Machine-learning estimates, not calculations

Crystal, Functional, Remark, Ideal work of separation (W_sep) [J/m^2]
Cr5B3(001) [I4/mcm]/Ba3GeO(010) [Pnma] stack, ML-predicted r2SCAN+rVV10, this method failed a lab check: work of separation, 1.58
LaPd3(111) [Pm-3m]/Ni3Se2(10-11) [R32] stack, ML-predicted r2SCAN+rVV10, -, 1.64
I4/mcm Ta2B(001) on P-43m Cu3TaSe4(100), ML-predicted r2SCAN+rVV10, this method failed a lab check: work of separation, 1.57
P-6m2 InSe(0001) on R-3m KYS2(0001), ML-predicted r2SCAN+rVV10, -, 0.22
TiO(001) [C2/m]/Pt2Si3(0001) [P63/mmc] stack, ML-predicted r2SCAN+rVV10, -, 2.39
Ta(111) [Im-3m]/CuBr(111)A [F-43m] stack, ML-predicted r2SCAN+rVV10, this method failed a lab check: work of separation, 2.73
4H SiC(0001)B on P21/m V2O5(001), ML-predicted r2SCAN+rVV10, -, 1.56
Pd3Sn(100) [Pm-3m]/GdScO3(001) [Pnma] stack, ML-predicted r2SCAN+rVV10, this method failed a lab check: work of separation, 1.85